Estimated by a model fitted to DFT

We ran ML-HSE06 on Ag at a site normally held by Ga next to substitutional Hf on the Ga site in wurtzite GaN and found that its E_B (neutral) is 2.94 eV. When a V_Hf vacancy beside Y on the Hf site in polar orthorhombic HfO2 is calculated with ML-HSE06, the binding energy, neutral complex from neutral partners is 0.88 eV. We ran ML-HSE06 on the F_i-O_i pair in 3C-SiC and found that its binding energy in the neutral charge state is 1.85 eV. When substitutional Pd on the Si sublattice beside B in place of one Si atom in silicon is calculated with ML-estimated HSE06, the complex binding energy with E_F at mid-gap is 0.23 eV.